# A fitted model's guesses for known or invented materials (not first-principles results)

BaLaAsO in Pmc21, (013) surface, from the bulk band edges / ML-r²SCAN / ionization energy: 2.84 eV
(001) NaSmSb4Te8 surface in P-1, from the bulk band edges / ML-HSE (remark: 4f levels left out) / ionization energy: 5.16 eV